## I4mm BaSrTi2O6(110) [perovskite (100)] on Fm-3m NaCl(100)
ML-r2SCAN+rVV10 with HSE06 band edges results
valence offset (film less substrate): 0.2 eV

## tetragonal ThOS(001)/tetragonal CuInS₂(103) junction, coincidence cell 2
ML-r2SCAN+rVV10 with HSE06 band edges results
valence offset (film less substrate): -1.1 eV